Task: estimate the ML-r2SCAN with HSE06 band edges result for Pt3Te4 on top of Si(100) (remark: this method failed a lab check).
Answer: electron barrier 0.7 eV

Task: estimate the ML-r2SCAN with HSE06 band edges result for ZrRh3 on top of β-Ga2O3(001) (remark: this method failed a lab check).
Answer: electron barrier 0.2 eV

Q: What does ML-r2SCAN with HSE06 band edges give for CaMg2 on AlAs(110) (remark: this method failed a lab check)?
A: The electron barrier is 0.6 eV.

Task: estimate the ML-r2SCAN with HSE06 band edges result for YNi3 on top of Si(100), with interfacial P (remark: this method failed a lab check).
Answer: electron barrier 0.3 eV

Q: What does ML-r2SCAN with HSE06 band edges give for YGa2 on Ge(110) (remark: this method failed a lab check)?
A: The electron barrier is 0.5 eV.

Task: estimate the ML-r2SCAN with HSE06 band edges result for LaPb3 on InGaP2(001) (remark: this method failed a lab check).
Answer: electron barrier 0.6 eV

Q: What does ML-r2SCAN with HSE06 band edges give for WB on top of AlN(10-10) (remark: this method failed a lab check)?
A: The electron barrier is 2.7 eV.

Task: estimate the ML-r2SCAN with HSE06 band edges result for TaCr2 on ZnO(10-10) (remark: this method failed a lab check).
Answer: electron barrier -0.1 eV